These calculated values have been blurred a little, so none is exact

Germanium migration by the interstitial mechanism in Ga2O3 in C2/m (β-phase, charge +2) was studied in approximate HSE06, where its migration energy (along [0 1 0]) equals 1.11 eV.

Within approximate HSE06, N occupying one O site directly beside a vacancy left by a missing O atom in Hf0.5Zr0.5O2 in hafnia's polar orthorhombic form, with Hf and Zr in alternate (001) planes (remark: the host may rearrange around N_O–v_O(+7); N_O–v_O(+7) may not be converged; the host may rearrange around N_O(+7); N_O(+7) may not be converged; a level of N_O–v_O may be missing) is found to have a complex binding energy with E_F at the host's own trapped hole's level of -1.02 eV.

An interstitial H atom directly beside a vacant S site in bulk 2H-MoS2 was studied in approximate HSE06, where its stabilization energy of the pair in v_S(-1) + H_i(0) → v_S–H_i(-1) equals 1.76 eV.

Within approximate HSE06, an empty Si lattice site with a vacant C site as its nearest neighbour in 4H-SiC in P63mc (remark: v_Si can rearrange into a lower defect) is found to have a binding energy (positive if they attract) (v_C(0) + v_Si(-3) → v_C–v_Si(-3)) of 3.57 eV.

Y migration by the vacancy mechanism in ZrO2 in P21/c (monoclinic, on Zr's site, paired with a vacancy of Zr, charge -5) was studied in approximate r2SCAN (remark: The guest and the vacancy have formal charges of one sign, so they may repel, and be kept together only by the definition), where its activation energy for migration (along [0 0 1]) equals 2.04 eV.

Within approximate HSE06, a nearest-neighbor pair of W at a Hf site and Lu substituting for Hf in monoclinic HfO2 is found to have a binding energy of the neutral pair of 3.65 eV.

Zn on the Al sublattice adjacent to one Cu atom in an interstitial position in α-Al2O3 was studied in approximate HSE06 (remark: Zn_Al–Cu_i(+2) can rearrange into a lower defect; Zn_Al–Cu_i can rearrange into a lower defect), where its transition level above valence band (+2/+1) equals 1.39 eV.

Migration of interstitial tungsten in AlN in P63mc (wurtzite, charge +2, unpaired electrons: 2) was studied in approximate HSE06, where its migration enthalpy (within the (0 0 1) plane) equals 2.14 eV.

Within approximate HSE06, a single S atom replacing Si directly beside As on the Si sublattice in silicon is found to have a complex binding energy with E_F at the conduction band's bottom of 0.97 eV.

Within approximate r2SCAN, P interstitial in charge state +5 in Y2O3 (bixbyite) (remark: r2SCAN's barrier changed by -0.50 eV from the smaller supercell to the larger, so it may not be converged in the cell's size) is found to have a hopping barrier for long-range diffusion (in all three dimensions) of 2.76 eV.

The As_N substitutional defect directly beside Be at a site normally held by Ga in alpha-GaN was studied in approximate HSE06 (remark: As_N–Be_Ga can rearrange into a lower defect), where its binding energy of the complex formed via As_N(+1) + Be_Ga(0) → As_N–Be_Ga(+1) equals 1.8 eV.

Within approximate HSE06, an interstitial K atom in the first coordination shell of the C-on-Si substitution in low quartz (SiO2) is found to have a defect-pair binding energy for C_Si(+1) + K_i(+1) → C_Si–K_i(+2) of 0.21 eV.